Al₃GaN₄ (space group P4̄3m), O-on-N substitution / ML-r2SCAN with HSE06 band edges (remark: further charges may be stable) / transition level above valence band (+1/0): 4.48 eV
BiLu₃La₂I₁₈ (space group C2/m) / ML-r2SCAN+rVV10 / formation energy: -1.41 eV/atom
Sc3LaN4 (space group Pm-3m) / ML-GGA-PBEsol / resistivity at 300 K: 50 μΩ cm
AlNi₂Co₂Si₆(011̄5) (space group R3̄m) / ML-r²SCAN / surface energy: 1.67 J/m2
PbHfO3/PbZrO3 on KTaO3(001) / an ML model of a dielectric-dependent hybrid + SOC (remark: this method failed a lab check) / electron barrier from the first layer into the second: 0.17 eV
TaB₂ on top of CdZnTe₂(001) / ML-r2SCAN with HSE06 band edges (remark: this method failed a lab check) / electron barrier: 0.65 eV
CaMoO₄(001)/AgMg(110) interface / ML-r2SCAN+rVV10 (remark: this method failed a lab check) / work of separation: 0.76 J/m²
glassy Se₉₁Sn₉ / ML-r2SCAN with HSE06's shift (remark: a learned potential made the glass; this method failed a lab check) / estimated Tauc gap: 1.36 eV